In place of calculations or measurements, all entries below give a machine-learned model's estimate of what the named method would yield. Some random noise has been added.

Applied to the AlP3V complex in α-Ge, ML-HSE06 gives the total binding energy (fully separated minus clustered, neutral charge states throughout) as about 4.4 eV.
The value we adopt for the ML-HSE06 association energy for neutral defects (positive means attraction) of Mn on Ga's site next to Pt on In's site in InGaZnO4 (P2/m, an ordered alloy) is 0.5 eV.
Note that the ML-HSE06 binding energy E$_{b}$ for neutral pair from neutral constituents (energy released on pairing) for a complex of S at the As position and F at an interstitial site (S$_{\mathrm{As}}$–F$_{\mathrm{i}}$) in aluminum arsenide is 2.3 eV.
Next is F on the O site complexed with the H interstitial (F_O–H_i) in ZrSiO4 (I4_1/amd), where ML-HSE06 puts the association energy (neutral pair from neutral constituents, positive means attraction) at 0.5 eV.
ML-r2SCAN | Au (111) on SnO2 (110) (rutile type) with Si at 10.5 atoms per nm² between them (remark: not checked against measurements) | relaxed interfacial work of separation | 1.48 J m⁻²
With the ML-HSE06 functional, the pairing energy (neutral pair from neutral constituents, > 0 is attractive) for a complex of substitutional antimony on the germanium site and tantalum in an interstitial position in zinc blende Si0.5Ge0.5 (an ordered alloy) works out to 0.23 eV.
Turning to a vacant site bordered by three P in substitutional positions in diamond-cubic Ge after capturing one Zr atom in an interstitial position, the ML-HSE06 trap binding energy (last interstitial only, all species neutral, positive if trapped) amounts to 3.01 eV.
The ML-r2SCAN number for the segregation energy (best interface site versus semiconductor bulk, negative values favour pile-up) of interstitial Cr at the PtGe2/Ge (111) interface (remark: an idealized interface) is -2.3 eV.
Here the neutral-pair binding energy for the nearest-neighbour configuration of an extra Au atom on the monolayer and substitutional C on the Mo site in single-layer MoTe2 is given by ML-HSE06 as about 2.3 eV.
For Ir (001) bonded to LaAlO3 (11-20) (rhombohedral perovskite type) with H at 3.3 atoms per nm² in between (remark: not checked against measurements), the work of separation after relaxation at the ML-r2SCAN level of theory is 0.8 J m⁻².
ML-r2SCAN best-site segregation energy (interface minus semiconductor interior) for one Mn atom in an interstitial position at the buried interface of Ca5Ge3-covered Si (001) (remark: an idealized interface): -0.78 eV.
The predicted interfacial segregation energy (energy at the preferred interface site, taking the semiconductor interior as zero) for P at a site normally held by Si at the interface of SiGe3 (001) with an overlayer of Tm0.7Al0.3O0.91N0.39 (remark: an idealized interface; a learned potential made the glass), using ML-r2SCAN, is -0.64 eV.
The short answer is that the ML-r2SCAN work of separation (relaxed, with the impurity staying on whichever surface gives the lower energy) for a layer of Au (111) on a substrate of MgWO4 (010) (wolframite type) with 11.6 atoms of P per square nanometre sandwiched between them (remark: not checked against measurements) is about 0.1 J m⁻².
Next is Pt at an interstitial site at the junction of ZrSi and Ge (001) (remark: an idealized interface), where ML-r2SCAN puts the dopant segregation energy (positive if the dopant prefers the semiconductor interior to every interface site) at -2.0 eV.
Q: What is the ML-HSE06 binding energy (separated minus paired, all defects neutral) for a defect pair in single-layer WS2 with substitutional H on the S site next to an empty S lattice site? A: about 0.2 eV.
When Bi (0001) bonded to Ti2N (111) (anti-rutile type) with 5.5e14 atoms/cm² of P in between (remark: this method has passed no lab check, and failed one on pairs that react) is treated with ML-r2SCAN+rVV10, the work of separation after relaxation is about 0.3 J m⁻².
Note on a Hf–H defect pair (Hf_i–H_Si) in zinc-blende Si0.5Ge0.5 (chemically ordered alloy): binding energy of the complex (neutral defects, positive if bound) with ML-HSE06 is 3.1 eV.
ML-r2SCAN | a single Hf interstitial at the plane of contact between BaSi and Ge (111) (remark: an idealized interface) | interfacial segregation energy (energy at the preferred interface site, taking the semiconductor interior as zero) | -2.9 eV
